Surrogate-model predictions

formula & space group & system & functional & remark & result \\
\hline
wurtzite ZnO & - & Ba on Zn's site next to K on Zn's site & ML-estimated HSE06 & - & energy gain upon Ba_Zn(0) + K_Zn(-1) → Ba_Zn–K_Zn(-1) 0.15 eV \\
HfO2 & Pca21 & vanadium migration by the interstitial mechanism, polar orthorhombic, charge 0 & estimated r²SCAN & - & migration barrier 2.24 eV \\
wurtzite GaN & - & Cd_Ga-Te_N pair & ML-HSE06 & shallow levels aren't counted & energy of the +1/0 transition below the conduction band bottom 2.25 eV \\
anatase TiO2 & - & one Ag atom in place of a host Ti atom immediately neighbouring the Cu_Ti substitutional defect & ML-estimated HSE06 & - & binding energy (positive if they attract) (Ag_Ti(-2) + Cu_Ti(-1) → Ag_Ti–Cu_Ti(-3)) 0.49 eV \\
hexagonal La2O3 & P-3m1 & nearest-neighbour configuration of the Hf-on-La substitution and Hf occupying one La site & ML-predicted HSE06 & - & binding energy (positive if they attract) (between neutral defects) 0.53 eV \\
bixbyite In2O3 & - & interstitially diffusing Ta in charge state +3 & estimated HSE06 & - & migration barrier 1.81 eV \\
HfZrO4 & Pc & complex of a vacant Hf site and a Cr atom at an interstitial site, an ordered alloy & estimated HSE06 & shallow levels aren't counted & transition level for -2/-3 relative to the VBM 4.08 eV \\
silicon & - & complex of the Pd-on-Si substitution and the Pt_Si substitutional defect at nearest-neighbour separation & ML-predicted HSE06 & shallow levels aren't counted & transition level for +1/0 relative to the VBM 0.27 eV \\
alpha-Al2O3 & - & nearest-neighbor pair of interstitial H and interstitial C & ML-estimated HSE06 & - & binding energy (positive if they attract) (between neutral defects) 3.13 eV \\
4H-SiC & - & complex of F on the C site and an extra, interstitial C atom & ML-HSE06 & - & binding energy for all-neutral constituents 4.99 eV \\
quartz-type GeO2 & - & +1 state of Co on interstitial sites & ML-estimated HSE06 & - & migration barrier 0.26 eV \\
cubic Y2O3 & Ia-3 & Be on Y's site next to interstitial O & ML-estimated HSE06 & - & energy lowering upon pairing, Be_Y(0) + O_i(0) → Be_Y–O_i(0) 0.99 eV \\
monoclinic Ga2O3 & - & Mn_Ga-Si_Ga complex & surrogate HSE06 & shallow levels aren't counted & transition level below conduction band (+2/+1) 2.82 eV \\
alpha-CaF2 & - & single Cd atom replacing Ca with a single Zn atom replacing Ca as its nearest neighbour & ML-HSE06 & - & energy lowering upon pairing, Cd_Ca(0) + Zn_Ca(+1) → Cd_Ca–Zn_Ca(+1) 0.41 eV \\
InGaZnO4 & P2/m & first-neighbour pair formed by Lu substituting for In and W on the In sublattice, an ordered alloy & ML-HSE06 & - & binding energy of the pair in charge state +2 0.14 eV \\
zinc-blende GaSb & - & complex of molybdenum replacing a gallium atom and a Zr_Ga substitution & ML-predicted HSE06 & - & binding energy (positive if they attract) (between neutral defects) 0.46 eV \\
ceria (CeO2) & Fm-3m & zinc on the cerium site beside indium in place of one cerium atom & estimated HSE06 & shallow levels aren't counted & ε(0/-1) above the valence band maximum 0.93 eV \\
zinc-blende AlAs & - & F_As-V_As pair with charge -1 & surrogate r2SCAN & - & migration barrier 2.52 eV \\
monoclinic ZrO2 & - & Cl_i interstitial paired with a H interstitial & ML-HSE06 & - & complex binding energy, Cl_i(+2) + H_i(+1) → Cl_i–H_i(+3) -0.04 eV \\
wurtzite AlN & - & Sc_Al-Sn_Al pair & ML-estimated HSE06 & - & energy gain upon Sc_Al(0) + Sn_Al(+1) → Sc_Al–Sn_Al(+1) -0.02 eV \\
zinc-blende GaAs & - & nearest-neighbor pair of silicon in place of one gallium atom and fluorine in place of one arsenic atom & ML-HSE06 & - & binding energy (positive if they attract) (F_As(0) + Si_Ga(+1) → F_As–Si_Ga(+1)) 0.58 eV \\
zinc-blende InP & F-43m & one F atom in place of a host P atom and substitutional Be on the In site on neighbouring sites & ML-predicted HSE06 & - & binding energy for all-neutral constituents 1.8 eV \\
germanium & - & In on Ge's site next to interstitial Be & ML-estimated HSE06 & - & binding energy (positive if they attract) (Fermi level at the valence band's top) 0.86 eV \\
Si2N2O & Cmc21 & C in place of one Si atom paired with P replacing a N atom & ML-estimated HSE06 & shallow levels aren't counted & (+1/0) level measured from the valence band maximum 1.33 eV \\